Estimated by a model fitted to DFT

Compound, Space group, Case, Method, Result
wurtzite AlN, P6_3mc, defect pair of a cadmium atom occupying an aluminum lattice site and a zirconium atom occupying an aluminum lattice site, ML-estimated HSE, pairing energy (> 0 is attractive) for Cd_Al′ + Zr_Al^× -> (Cd_Al–Zr_Al)′ 0.2 eV
HfO2, Pca21, Ca on Hf's site next to W on Hf's site, ML-HSE, pairing energy (> 0 is attractive) for Ca_Hf^× + W_Hf^•• -> (Ca_Hf–W_Hf)^•• 0.39 eV
diamond cubic Si, -, defect pair of palladium on a lattice site and cobalt at an interstitial site, surrogate HSE, pairing energy (> 0 is attractive) for neutral pair from neutral constituents 1.2 eV
beta-Ga2O3, C2/m, In on Ga's site next to Y on Ga's site, ML-estimated HSE, pairing energy (> 0 is attractive) for Fermi level at the conduction band minimum -0.02 eV
alpha-GaN, -, defect pair of a silicon atom occupying a nitrogen lattice site and hydrogen at an interstitial site, surrogate HSE, pairing energy (> 0 is attractive) for Si_N^× + H_i^• -> (Si_N–H_i)^• 0.65 eV
HfZrO4, Pc, "defect pair of a silver atom occupying a zirconium lattice site and a lanthanum atom occupying a hafnium lattice site, ordered alloy phase", ML-estimated HSE, pairing energy (> 0 is attractive) for Fermi level at the conduction band minimum -0.18 eV
4H-SiC, P6_3mc, defect pair of a fluorine atom occupying a silicon lattice site and copper at an interstitial site, ML-estimated HSE, pairing energy (> 0 is attractive) for neutral pair from neutral constituents 3.02 eV
wurtzite ZnO, -, defect pair of a tin atom occupying a zinc lattice site and nickel at an interstitial site, ML-HSE, pairing energy (> 0 is attractive) for Sn_Zn^•• + Ni_i^• -> (Sn_Zn–Ni_i)^••• -1.12 eV
β-Si3N4, P63/m, C on Si's site next to Fe on Si's site, ML-predicted HSE, pairing energy (> 0 is attractive) for C_Si^× + Fe_Si^× -> (C_Si–Fe_Si)^× 0.72 eV
bixbyite In2O3, -, defect pair of a lithium atom occupying an indium lattice site and a missing oxygen atom, ML-HSE, pairing energy (> 0 is attractive) for Li_In′ + V_O^•• -> (Li_In–V_O)^• 1.71 eV
sapphire (Al2O3), -, defect pair of a germanium atom occupying an aluminum lattice site and a sodium atom occupying an aluminum lattice site, surrogate HSE, pairing energy (> 0 is attractive) for Ge_Al^• + Na_Al^• -> (Ge_Al–Na_Al)^•• 0.14 eV
zinc-blende SiGe, -, "defect pair of a silver atom occupying a silicon lattice site and fluorine at an interstitial site, ordered alloy phase", ML-estimated HSE, pairing energy (> 0 is attractive) for neutral pair from neutral constituents 1.02 eV
rock-salt MgO, -, defect pair of a sodium atom occupying a magnesium lattice site and an yttrium atom occupying a magnesium lattice site, ML-estimated HSE, pairing energy (> 0 is attractive) for Fermi level in the middle of the gap 0.43 eV
hexagonal La2O3, P-3m1, defect pair of a carbon atom occupying an oxygen lattice site and a chlorine atom occupying an oxygen lattice site, ML-HSE, pairing energy (> 0 is attractive) for neutral pair from neutral constituents 2.32 eV
monoclinic ZrO2, -, defect pair of a phosphorus atom occupying a zirconium lattice site and a missing zirconium atom, ML-predicted HSE, pairing energy (> 0 is attractive) for neutral pair from neutral constituents 3.53 eV
Si2N2O, Cmc2_1, defect pair of an iodine atom occupying a nitrogen lattice site and a niobium atom occupying a silicon lattice site, estimated HSE, pairing energy (> 0 is attractive) for I_N^× + Nb_Si′ -> (I_N–Nb_Si)′ 1.1 eV
2H-WSe2, -, defect pair of a nitrogen atom occupying a selenium lattice site and a silicon atom occupying a tungsten lattice site, ML-estimated HSE, pairing energy (> 0 is attractive) for neutral pair from neutral constituents 0.02 eV
cubic diamond (C), -, defect pair of tin on a lattice site and lithium at an interstitial site, estimated HSE, pairing energy (> 0 is attractive) for neutral pair from neutral constituents 1.37 eV
alpha-quartz SiO2, P3_221, defect pair of a germanium atom occupying a silicon lattice site and a phosphorus atom occupying an oxygen lattice site, ML-HSE, pairing energy (> 0 is attractive) for Ge_Si^× + P_O^•• -> (Ge_Si–P_O)^•• 1.56 eV